Predictions of a model fitted to DFT for real and hypothetical materials:

We ran ML-r²SCAN on P2O5 (P213) (remark: without LO-TO splitting) and found that its ω_max(Γ) is 1389 1/cm. We ran ML-HSE06 on Na2TeO3 (Fddd) (remark: without LO-TO splitting) and found that its ω_max(Γ) is 753 1/cm.